ML estimates for possibly hypothetical materials.

ML-r2SCAN+rVV10 run on Cs5PdAs2 (space group Fmm2) finished: bulk modulus K = 13.8 GPa
ML-r²SCAN run on tetragonal CdRuSc2 (space group P4/mmm) finished: bulk modulus K = 97 GPa
ML-r²SCAN run on monoclinic Ag10Bi2S26Ti15 (space group C2/m) finished: bulk modulus K = 77 GPa
ML-r²SCAN run on trigonal Ca2Ir3NiSi4 (space group P3m1) finished: bulk modulus K = 142 GPa
ML-PBEsol run on trigonal H2O9Ti4 (space group P-3c1) finished: bulk modulus K = 139 GPa
ML-r²SCAN run on La2RuRh3Sn4 (space group R-3m) finished: bulk modulus K = 115 GPa
ML-r²SCAN run on BaPdSnS4 (space group I4/mcm) finished: bulk modulus K = 29.8 GPa
ML-r2SCAN+U run on SrV3O7 (space group Pnma) finished: bulk modulus K = 51.3 GPa
ML-r²SCAN run on orthorhombic As6Cr6Gd2In (space group Pmc21) finished: bulk modulus K = 76 GPa
ML-r²SCAN run on tetragonal La12Mg9Ni2Pt (space group P-4m2) finished: bulk modulus K = 37.9 GPa
ML-PBEsol run on cubic N6Nb3Y (space group Ia-3) finished: bulk modulus K = 233 GPa
ML-r²SCAN run on trigonal AlNb3V8 (space group P3m1) finished: bulk modulus K = 185 GPa
ML-r2SCAN+rVV10 run on rhombohedral Cu2La2Zn15 (space group R-3m) finished: bulk modulus K = 95 GPa
ML-r²SCAN run on monoclinic As2Ba2Pd (space group C2/m) finished: bulk modulus K = 48.4 GPa
ML-PBEsol run on monoclinic Au4Os7Si8Ta2 (space group Cm) finished: bulk modulus K = 215 GPa
ML-r2SCAN+rVV10 run on monoclinic O3Se2Te2 (space group C2/c) finished: bulk modulus K = 30.6 GPa